Calculated results with some random noise added

Crystal, Symmetry, Case, Method, Result
ferroelectric orthorhombic hafnium(IV) oxide, -, complex formed by an O-site vacancy and F incorporated on the O sublattice, approximate DFT-HSE06, (−1/−3) thermodynamic transition level above the valence band edge 5.12 eV
monoclinic ZrO2, P21/c, Cl on O's site next to Nb on Zr's site, approximate DFT-HSE06, (+4/+2) thermodynamic transition level above the valence band edge 0.07 eV
4H-SiC, P63mc, Be on Si's site, approximate DFT-HSE06, (0/−1) thermodynamic transition level above the valence band edge 0.37 eV